A machine-learned model estimated all of the following values to approximate the stated functional; they are not calculations or measurements. Some random noise has been added.

System: the antimony(0001)/Nb-terminated niobium diboride (0001) interface with Cl at 0.86 monolayer coverage (remark: this method has passed no lab check, and failed one on pairs that react); functional: ML-r2SCAN+rVV10; relaxed work of adhesion: about 0.5 J m⁻².
For the S interstitial added to a vacant site bordered by three Sb in substitutional positions in diamond-cubic Ge (Fd-3m) (remark: all defects neutral), the interstitial trapping energy at the ML-HSE06 hybrid DFT level of theory is 1.4 eV.
Evaluating the segregation energy for an interstitial Cl atom at the interface of germanium(111) with an overlayer of zirconium monosilicide (remark: an idealized interface) with ML-r2SCAN meta-GGA gives -3.4 eV.
For single-layer tungsten diselenide containing a single Pt adatom and O on the Se sublattice as nearest neighbours, the ML-HSE06 hybrid DFT defect-pair binding energy (all species neutral, positive for attraction) is about 0.1 eV.
The ML-HSE06 hybrid DFT prediction for the binding energy (positive if they attract) (between neutral defects) of a defect pair of substitutional Ga and substitutional Re (GaSi–ReSi) in diamond cubic Si is 0.2 eV.
Note on one H atom in an interstitial position at the SiGe(100) face beneath a layer of a-Hf₀.₇Al₀.₃O₁.₅₉N₀.₁₈ (remark: an idealized interface; a learned potential made the glass): dopant segregation energy with ML-r2SCAN meta-GGA is -1.19 eV.
The complex binding energy for neutral pair from neutral constituents (positive if bound) obtained with ML-HSE06 hybrid DFT for a defect pair of Ni on the Si site and a F interstitial defect in zincblende SiGe (ordered mixed crystal) is 0.5 eV.
Next is the Ag_i defect placed at the lithium (bcc)-on-silicon(111) interface (remark: an idealized interface), where ML-r2SCAN meta-GGA puts the segregation energy (final minus initial energy as the dopant leaves the semiconductor interior for the best interface site) at about -2.61 eV.
Based on ML-HSE06 hybrid DFT, the pairing energy (> 0 is attractive) for neutral pair from neutral constituents for the tellurium-molybdenum pair (TeO–MoSc) in cubic Sc2O3 is estimated at about 0.9 eV.
ML-r2SCAN+rVV10 | Al₃Sc(111) bonded to C49-structured titanium disilicide (111) with 1.1e15 atoms/cm² of N in between (remark: this method has passed no lab check, and failed one on pairs that react) | impurity-modified work of separation | about 1.2 J m⁻²
The ML-HSE06 hybrid DFT data give the stepwise interstitial binding energy for the complex formed when an extra Sc atom between lattice sites joins a complex of one vacancy and two Se on adjoining lattice sites in Si-I (remark: all defects neutral) as 2.6 eV.
The ML-HSE06 hybrid DFT number for the association energy for neutral defects (positive = bound) of the chromium–zirconium complex (Cr_i–Zr_i) in Ge is about 1.29 eV.
Based on ML-HSE06 hybrid DFT, the binding energy (positive if they attract) (between neutral defects) for a pair made of an interstitial Pt atom and Mg replacing Mo in 2H-molybdenum disulfide is estimated at 1.3 eV.
Method: ML-HSE06 hybrid DFT; property: binding energy (positive if they attract) (between neutral defects); structure: the silicon–tantalum complex (Si_O–Ta_i) in hexagonal La2O3; value: 3.63 eV.
